{"compound": "Rb3AgF7", "space_group": "P4/mbm", "system": "S on F's site", "method": "ML-HSE", "remark": "further charges may be stable", "transition level above valence band (0/-1) [eV]": 2.1}
{"compound": "Ba2OTe", "space_group": "P4/nmm", "system": "C on Te's site", "method": "ML-r²SCAN+rVV10 with HSE06 band edges", "remark": "further charges may be stable", "transition level above valence band (0/-1) [eV]": 2.2}
{"compound": "NiGeN2", "space_group": "I-42d", "system": "Ni on Ge's site", "method": "ML-HSE", "remark": "further charges may be stable", "transition level above valence band (0/-1) [eV]": 0.7}
{"compound": "Sr2ZnN2", "space_group": "I4/mmm", "system": "C on N's site", "method": "ML-HSE", "remark": "further charges may be stable", "transition level above valence band (0/-1) [eV]": 1.0}
{"compound": "SrYF5", "space_group": "C2/c", "system": "Mg on Y's site", "method": "ML-DD-RSH-CAM", "remark": "further charges may be stable", "transition level above valence band (0/-1) [eV]": 3.9}
{"compound": "CaSr2TeO6", "space_group": "Fm-3m", "system": "Li_Ca", "method": "ML-r²SCAN with HSE06 band edges", "remark": "further charges may be stable", "transition level above valence band (0/-1) [eV]": 1.0}
{"compound": "K3OI", "space_group": "Pm-3m", "system": "I_i", "method": "ML-DD-RSH-CAM", "remark": "further charges may be stable", "transition level above valence band (0/-1) [eV]": 2.2}
{"compound": "LaLuO3", "space_group": "Pnma", "system": "Cr on Lu's site", "method": "ML-HSE", "remark": "further charges may be stable", "transition level above valence band (0/-1) [eV]": 3.9}
{"compound": "Ta3GaN6", "space_group": "P1", "system": "V_Ga", "method": "ML-r²SCAN with HSE06 band edges", "remark": "further charges may be stable", "transition level above valence band (0/-1) [eV]": 1.1}
{"compound": "SnAl2Re", "space_group": "P21/c", "system": "Si_Al", "method": "ML-r²SCAN with HSE06 band edges", "remark": "further charges may be stable", "transition level above valence band (0/-1) [eV]": 0.9}
{"compound": "TaLi5O5", "space_group": "C2/m", "system": "W_Ta", "method": "ML-HSE", "remark": "further charges may be stable", "transition level above valence band (0/-1) [eV]": 4.4}
{"compound": "MoCu2O4", "space_group": "Fddd", "system": "F_O", "method": "ML-HSE", "remark": "further charges may be stable", "transition level above valence band (0/-1) [eV]": 1.9}
{"compound": "BiSbO4", "space_group": "C2/c", "system": "N_Sb", "method": "ML-r²SCAN with HSE06 band edges", "remark": "further charges may be stable", "transition level above valence band (0/-1) [eV]": 2.2}
{"compound": "InBa3Se4Br", "space_group": "I4/mcm", "system": "Co_In", "method": "ML-r²SCAN+rVV10 with HSE06 band edges", "remark": "further charges may be stable", "transition level above valence band (0/-1) [eV]": 1.2}
{"compound": "AlBaIO6", "space_group": "P312", "system": "Zr_Al", "method": "ML-PBE0", "remark": "further charges may be stable", "transition level above valence band (0/-1) [eV]": 4.5}
{"compound": "GaP", "space_group": "F-43m", "system": "Bi on P's site", "method": "ML-r²SCAN with HSE06 band edges", "remark": "further charges may be stable", "transition level above valence band (0/-1) [eV]": 2.0}
{"compound": "TaY11F36", "space_group": "C2", "system": "V_F", "method": "ML-DD-RSH-CAM", "remark": "further charges may be stable", "transition level above valence band (0/-1) [eV]": 4.9}
{"compound": "Ti2BiAgO6", "space_group": "Pmc21", "system": "F_O", "method": "ML-HSE", "remark": "further charges may be stable", "transition level above valence band (0/-1) [eV]": 3.3}
{"compound": "Y2Si2O7", "space_group": "P21/c", "system": "Mg_Y", "method": "ML-r²SCAN with HSE06 band edges", "remark": "further charges may be stable", "transition level above valence band (0/-1) [eV]": 1.7}
{"compound": "MoO3", "space_group": "Pnma", "system": "Cr_Mo", "method": "ML-r²SCAN+rVV10 with HSE06 band edges", "remark": "further charges may be stable", "transition level above valence band (0/-1) [eV]": 2.4}
{"compound": "AuLaBaTeSe2", "space_group": "Cmcm", "system": "Mg_La", "method": "ML-r²SCAN+rVV10 with HSE06 band edges", "remark": "further charges may be stable", "transition level above valence band (0/-1) [eV]": 0.1}
{"compound": "KVN2", "space_group": "Cmce", "system": "interstitial V", "method": "ML-r²SCAN with HSE06 band edges", "remark": "further charges may be stable", "transition level above valence band (0/-1) [eV]": 2.1}
{"compound": "Mg2BaAs2", "space_group": "Pmn21", "system": "O_As", "method": "ML-HSE", "remark": "further charges may be stable", "transition level above valence band (0/-1) [eV]": 1.7}
{"compound": "SbOF", "space_group": "Pnma", "system": "Sn on Sb's site", "method": "ML-r²SCAN+rVV10 with HSE06 band edges", "remark": "further charges may be stable", "transition level above valence band (0/-1) [eV]": 1.2}
{"compound": "AlGaZn3Se6", "space_group": "R3", "system": "N_Se", "method": "ML-r²SCAN with HSE06 band edges", "remark": "further charges may be stable", "transition level above valence band (0/-1) [eV]": 0.4}
{"compound": "ScF3", "space_group": "Pm-3m", "system": "Mg_Sc", "method": "ML-HSE", "remark": "further charges may be stable", "transition level above valence band (0/-1) [eV]": 1.3}
{"compound": "GeP2", "space_group": "Pbam", "system": "Si on P's site", "method": "ML-HSE", "remark": "further charges may be stable", "transition level above valence band (0/-1) [eV]": 0.8}
{"compound": "La2O3", "space_group": "C2/m", "system": "C_O", "method": "ML-HSE", "remark": "further charges may be stable", "transition level above valence band (0/-1) [eV]": 2.9}
{"compound": "BeZnGe2N4", "space_group": "I-4", "system": "Li_Zn", "method": "ML-HSE", "remark": "further charges may be stable", "transition level above valence band (0/-1) [eV]": 0.5}
{"compound": "Ba4PrH3PdO9", "space_group": "R-3c", "system": "N on O's site", "method": "ML-r²SCAN with HSE06 band edges", "remark": "further charges may be stable; 4f levels left out", "transition level above valence band (0/-1) [eV]": 2.2}
{"compound": "Zn2SrO3", "space_group": "Immm", "system": "N_O", "method": "ML-HSE", "remark": "further charges may be stable", "transition level above valence band (0/-1) [eV]": 1.1}
{"compound": "Y4Si2O7S3", "space_group": "I41/amd", "system": "Pm_Y", "method": "ML-DD-RSH-CAM", "remark": "further charges may be stable; 4f levels left out", "transition level above valence band (0/-1) [eV]": 3.6}